Machine-learning estimates, not calculations

MgO (Fm-3m), nearest-neighbor pair of a vacancy on the O site and S in place of one O atom by ML-predicted HSE06 -> binding energy (positive if they attract) (between neutral defects) 0.2 eV
4H-SiC, Li in place of one Si atom paired with a Fe atom at an interstitial site by ML-estimated HSE06 -> binding energy with pair and constituents neutral 4.18 eV
baddeleyite (ZrO2), nearest-neighbor pair of C replacing an O atom and Ba in place of one Zr atom by surrogate HSE06 -> complex binding energy for total charge +6 1.64 eV
low quartz (SiO2), Al on Si's site next to N on O's site by ML-estimated HSE06 -> binding energy for all-neutral constituents 1.55 eV
diamond (C), extra Cu atom between lattice sites next to a vacant C site by estimated HSE06 -> stabilization energy of the pair in v_C(-1) + Cu_i(+1) → v_C–Cu_i(0) 5.84 eV
h-BN, nearest-neighbor pair of a Si atom occupying a B site and Na substituting for B by ML-estimated HSE06 -> binding energy at E_F = the valence band's top 1.09 eV
hexagonal La2O3 (P-3m1), complex of Zr on the La site and a Cu_i interstitial by ML-estimated HSE06 -> fixed-charge binding energy (q = +2) 0.39 eV
bixbyite In2O3 (Ia-3), vacancy of O next to interstitial F by ML-predicted HSE06 -> binding energy (positive if they attract) (between neutral defects) 3.04 eV